Surrogate-model predictions

compound; method; remark; work of separation W_sep [J m⁻²]
film of cubic ErMg(111) on hexagonal Hf(0001); estimated r²SCAN+rVV10; -; 2.79
film of monoclinic ZnSiO3(100) on orthorhombic GdGaO3(110); estimated r²SCAN+rVV10; -; 2
film of tetragonal TiAl(101) on hexagonal TaSi2(0001); estimated r²SCAN+rVV10; -; 4.41
film of hexagonal ScB2(0001) on tetragonal MnPt(101); estimated r²SCAN+rVV10; -; 4.59
film of hexagonal Mg(10-11) on cubic Nb3Sn(111); estimated r²SCAN+rVV10; -; 2.25
film of cubic HoRh(110) on orthorhombic Ag2BaSnS4(001); estimated r²SCAN+rVV10; this method failed a lab check: work of separation; 1.99
Co(0001) on V2O5(001) (shcherbinaite structure); estimated r²SCAN+rVV10; this method failed a lab check: a work of adhesion's change between two substrates; 1.35
Cmcm Pd3S(001) on Fm-3m BaF2(110); estimated r²SCAN+rVV10; this method failed a lab check: work of separation; 0.6
film of monoclinic TaSb2(10-1) on rhombohedral BiI3(0001); estimated r²SCAN+rVV10; this method failed a lab check: work of separation; 0.25
film of cubic PrMg(100) on hexagonal Tb(10-10); estimated r²SCAN+rVV10; -; 2.48
F-43m ScPtSb(110) on P42/ncm AuI(001); estimated r²SCAN+rVV10; -; 0.59
film of hexagonal Ta2AlC(0001) on TaN(10-11) [P-6m2]; estimated r²SCAN+rVV10; -; 5.15
film of hexagonal Ru(0001) on cubic ThRh3(111); estimated r²SCAN+rVV10; -; 4.31
film of cubic TiC(100) on cubic Cu3TaS4(100); estimated r²SCAN+rVV10; this method failed a lab check: work of separation; 0.81
Pm-3m SmRh(100) on Fm-3m Co2MnSi(111); estimated r²SCAN+rVV10; -; 4.34
film of cubic Pt(110) on cubic BaSe(100); estimated r²SCAN+rVV10; this method failed a lab check: work of separation; 1.6
rhenium diboride-type ReB2(10−10)–Ti(0001) interface; estimated r²SCAN+rVV10; this method has passed no lab check, and failed one on pairs that react; 5.96
film of cubic Pd(110) on rhombohedral NaRhO2(10-14); estimated r²SCAN+rVV10; this method failed a lab check: work of separation; 1.77
film of tetragonal TeO2(110) on trigonal Mg3Sb2(0001); estimated r²SCAN+rVV10; -; 0.97
film of hexagonal Cr2AlC(0001) on orthorhombic AlO2H(100); estimated r²SCAN+rVV10; this method failed a lab check: work of separation; 0.78
film of monoclinic Ga4GeO8(20-1) on cubic InSb(111)B; estimated r²SCAN+rVV10; -; 0.67
film of cubic Fe(110) on hexagonal Ru(0001); estimated r²SCAN+rVV10; -; 5.53
film of cubic YSe(100) on cubic PrN(100); estimated r²SCAN+rVV10; this method failed a lab check: work of separation; 0.75
Pm-3m VIr3(111) on P63/mmc AlTi4N3(0001); estimated r²SCAN+rVV10; -; 5.96